Estimates for ideal, clean interfaces

NbAs(103) deposited on TmMg(110) by ML-predicted r²SCAN+rVV10 → work of separation 2.67 J/m²
V<sub>3</sub>B<sub>4</sub>(110) deposited on PdP<sub>2</sub>O<sub>6</sub>(010) by ML-predicted r²SCAN+rVV10 (remark: this method failed a lab check: work of separation) → work of separation 1.36 J/m²
Sc<sub>2</sub>Si<sub>2</sub>O<sub>7</sub>(010) deposited on Rb<sub>2</sub>TeCl<sub>6</sub>(111) by ML-predicted r²SCAN+rVV10 → work of separation 0.64 J/m²
BAs(110) deposited on cubic ZnS(110) by ML-predicted r²SCAN+rVV10 → work of separation 0.63 J/m²
HfSi(110) deposited on Pt<sub>5</sub>Se<sub>4</sub>(001) by ML-predicted r²SCAN+rVV10 → work of separation 1.95 J/m²
P21/c GeS2(001) on P63mc CdS(10-10) by ML-predicted r²SCAN+rVV10 → work of separation 0.22 J/m²
IrO<sub>2</sub>(100) deposited on Mo<sub>3</sub>B<sub>2</sub>(110) by ML-predicted r²SCAN+rVV10 → work of separation 5.01 J/m²
Zr-terminated SrZrO<sub>3</sub>(010) covered by NiAl(110) by ML-predicted r²SCAN+rVV10 (remark: this method failed a lab check: a work of adhesion's change between two substrates) → work of separation 1.29 J/m²
PdHg(101) deposited on Hf<sub>3</sub>Al<sub>3</sub>C<sub>5</sub>(0001) by ML-predicted r²SCAN+rVV10 → work of separation 2.94 J/m²
Ag(110) deposited on YB<sub>2</sub>(10-11) by ML-predicted r²SCAN+rVV10 → work of separation 2.05 J/m²
A15 W(100) deposited on KH(100) by ML-predicted r²SCAN+rVV10 (remark: this method failed a lab check: work of separation) → work of separation 1.24 J/m²
Fm-3m HfO2(110) on P63/mmc Na3As(0001) by ML-predicted r²SCAN+rVV10 → work of separation 0.75 J/m²
Tm<sub>2</sub>O<sub>2</sub>S(0001) deposited on ZnO<sub>2</sub>H<sub>2</sub>(010) by ML-predicted r²SCAN+rVV10 → work of separation 1.2 J/m²
Pm-3m BaNbO3(100) on P4/nmm NdOCl(001) by ML-predicted r²SCAN+rVV10 (remark: this method failed a lab check: work of separation) → work of separation 0.96 J/m²
WB<sub>2</sub>(0001) deposited on CuAl<sub>2</sub>(101) by ML-predicted r²SCAN+rVV10 → work of separation 4.19 J/m²
Y<sub>5</sub>Ge<sub>3</sub>(10-10) deposited on cubic TaN(100) by ML-predicted r²SCAN+rVV10 → work of separation 2.1 J/m²
Mo<sub>2</sub>N(100) deposited on InTe(111) by ML-predicted r²SCAN+rVV10 → work of separation 1.63 J/m²
Ni<sub>3</sub>Sn<sub>4</sub>(100) deposited on BaAu<sub>2</sub>P<sub>4</sub>(001) by ML-predicted r²SCAN+rVV10 (remark: this method failed a lab check: work of separation) → work of separation 2.21 J/m²
TbMg(110) deposited on Be(0001) by ML-predicted r²SCAN+rVV10 → work of separation 2.15 J/m²
Ti<sub>3</sub>AlC<sub>2</sub>(0001) deposited on MnSb(10-11) by ML-predicted r²SCAN+rVV10 → work of separation 3.45 J/m²
Hf<sub>2</sub>Ge(211) deposited on Ho(0001) by ML-predicted r²SCAN+rVV10 → work of separation 2.82 J/m²
CuAu<sub>3</sub>(111) deposited on NdGa<sub>2</sub>(0001) by ML-predicted r²SCAN+rVV10 → work of separation 2.7 J/m²
LaNi<sub>2</sub>(110) deposited on Pd<sub>16</sub>S<sub>7</sub>(110) by ML-predicted r²SCAN+rVV10 → work of separation 3.47 J/m²
BeAl<sub>2</sub>O<sub>4</sub>(101) deposited on GdTaO<sub>4</sub>(001) by ML-predicted r²SCAN+rVV10 → work of separation 2.38 J/m²
A15 W(111) deposited on Pr<sub>2</sub>O<sub>2</sub>S(0001) by ML-predicted r²SCAN+rVV10 (remark: this method failed a lab check: work of separation) → work of separation 2.61 J/m²
Fm-3m Co(110) on P63mc CdS(10-10) by ML-predicted r²SCAN+rVV10 (remark: this method failed a lab check: work of separation) → work of separation 1.72 J/m²
Ta<sub>2</sub>AlC(0001) deposited on Pt<sub>2</sub>B(0001) by ML-predicted r²SCAN+rVV10 → work of separation 6.26 J/m²
Si<sub>2</sub>N<sub>2</sub>O(010) covered by Bi(0001) by ML-predicted r²SCAN+rVV10 (remark: this method failed its lab check) → work of separation 0.43 J/m²
Fm-3m ThGe(100) on I-42m Cu2WS4(001) by ML-predicted r²SCAN+rVV10 (remark: this method failed a lab check: work of separation) → work of separation 0.62 J/m²
LiZn(100) deposited on Xe(100) by ML-predicted r²SCAN+rVV10 (remark: this method failed a lab check: work of separation) → work of separation 0.17 J/m²
TiN(100) deposited on NdSb(100) by ML-predicted r²SCAN+rVV10 → work of separation 0.9 J/m²
PdSi(101) deposited on LaSn<sub>3</sub>(100) by ML-predicted r²SCAN+rVV10 → work of separation 1.98 J/m²